Neural-network predictions for known or invented materials (not simulated directly).

[an ML model of a dielectric-dependent hybrid + spin-orbit coupling] SrSnxTi1−xO3 (x = 0.25)/KTaxSb1−xO3 (x = 0.5) heterojunction (substrate: K0.5Ag0.5TaO3(001)) (remark: this method failed a lab check): band offset VBM(SrSn0.25Ti0.75O3) − VBM(KTa0.5Sb0.5O3) = 0.6 eV
[ML-r2SCAN+rVV10] a-Hf-Y-Zr-O (cation ratio Hf:Y:Zr = 45:40:15) (remark: a learned potential made the glass): elastic modulus = 133 GPa
[ML-r2SCAN, quasi-harmonic to first order] YPbO2 (P6_3/mmc): r2SCAN-calculated average linear thermal expansivity at room temperature = 8 ppm/K
[ML-r²SCAN] Si3Sb4 (P-43m), (100)-oriented surface: ionization potential (IP) = 4.7 eV
[ML-r²SCAN] YMgPt2Ga2 (F-43m), (100)-oriented surface: surface energy γ = 1.2 J/m²
[ML-r2SCAN+rVV10] CoAl (110) on SiO2 (0001) (quartz structure) (remark: this method failed a lab check): work of separation W_sep = 0.2 J/m²
[ML-r2SCAN+rVV10 with HSE06 band edges] P63mc BeO(10-10) on Pmn21 Cu2MgSiS4(010): band offset VBM(BeO) − VBM(Cu2MgSiS4) = -2.9 eV
[ML-r²SCAN] Al4RhBr15 (R32): formation energy = -1.1 eV/atom
[ML-r²SCAN] RuW/amorphous HfO2 stack (remark: a learned potential made the glass): work of adhesion Wad for rigid separation = 2.5 J/m²
[ML-r²SCAN] GdCo4Ga (Cmmm): ωp = 3.8 eV
[ML-r2SCAN with HSE06's shift] amorphous germanium-phosphorus-tellurium-sulfur (26 at.% Ge, 35 at.% P, 16 at.% Te and 23 at.% S) (remark: a learned potential made the glass; this method failed a lab check): estimated Eg (Tauc) = 0.8 eV
[ML-HSE06] C6H22Cl4N2Sn (Cc): conduction-band effective mass = 1.3 m_e
[ML-r²SCAN] Cr3VReYO (I41md): formation energy = -0.7 eV/atom
[ML-r²SCAN] PbSn/amorphous ZrO2 stack, with 7 O/nm² at the interface (remark: a learned potential made the glass): work of adhesion Wad for rigid separation = 2.9 J/m²
[ML-r2SCAN+rVV10] CsTl(SH)2 (I4/m): mh* = 1.0 m_e
[ML-r²SCAN] Cs2MnNi(CP)6 (Fm-3m): conduction-band effective mass = 1.7 m_e
[ML-r2SCAN+rVV10 with HSE06 band edges] film of Ni3Sn4 (100) [C2/m] on AgGaTe2 (110) [I-42d] (remark: this method failed a lab check): n-type Schottky barrier = 0.6 eV
[ML-HSE06] Na2GeS3 (Imm2), vacant sodium site (remark: further charges may be stable): (0/-) level relative to the valence band maximum = 0.7 eV
[ML-r²SCAN] PdNi2Ta (I4/mmm): shear modulus G = 90 GPa
[ML-r2SCAN and HSE06] Gd(SO4)F (Pnma): high-frequency dielectric constant = 2.6
[ML-r²SCAN] Hf3Zr15Sc8Nb (C2/m): formation energy = 0.1 eV/atom
[ML-r²SCAN] Ba4MgNi5 (P4/mmm): formation energy = 0.1 eV/atom
[ML-PBEsol] Mo6Fe5La2 (C2/m): bulk modulus B = 155 GPa
[ML-r2SCAN with hybrid band edges] interface between amorphous La0.8Ti0.2O1.6 and 3C-SiC (remark: a learned potential made the glass; this method failed a lab check): band offset CBM(La0.8Ti0.2O1.6) − CBM(3C-SiC) = 2.8 eV
[ML-r²SCAN] Rh2Zn6Ga (C2/m): formation energy = -0.3 eV/atom
[an ML model of a dielectric-dependent hybrid + spin-orbit coupling] β-(InxGa1−x)2O3 (x = 0.25)/β-(AlxGa1−x)2O3 (x = 0.625) heterojunction (substrate: β-Al0.75Ga1.25O3(010)) (remark: this method failed a lab check): band offset CBM(β-Al1.25Ga0.75O3) − CBM(β-In0.5Ga1.5O3) = 1.9 eV
[ML-r2SCAN+rVV10 with HSE06 band edges] P-4m2 InGaAs2(100) [zincblende (110)] on Fm-3m K2PtCl6(110): band offset VBM(InGaAs2) − VBM(K2PtCl6) = 2.4 eV
[ML-r²SCAN] PrIn2As2 (I4/mmm), (103)-oriented surface: electron work function = 3.9 eV
[ML-r²SCAN] fcc Cu, isolated As solute atom: heat of solution with respect to the pure elemental solute = 0.4 eV
[an ML model of a learned potential] amorphous As62Ta32Sr6 oxide: mass density = 4.8 g/cm^3
[ML-r²SCAN] GeTeAsSe (P2/c), (100) surface: DFT-r2SCAN adsorption energy of atomic hydrogen = 0.6 eV
[ML-r²SCAN] NiGa/GaN (000-1) contact: specific interface energy γi = 1.4 J/m²